Surrogate-model predictions

estimated HSE06 gives diffusion of interstitial Ta in WSe<sub>2</sub> (#194) (bulk 2H, singly positive) a migration barrier of 1.57 eV.